Properties predicted by machine learning for possibly hypothetical materials (not calculations).

We ran ML-r²SCAN on ZnGaAlS4 in I-4 (at 300 K) and found that its heat-capacity-weighted relative anharmonic linewidth (% of phonon frequency) is 0.96. We ran ML-r²SCAN on Ga4In2O9 in P-3c1 (at 300 K) and found that its heat-capacity-weighted relative anharmonic linewidth (% of phonon frequency) is 2.45.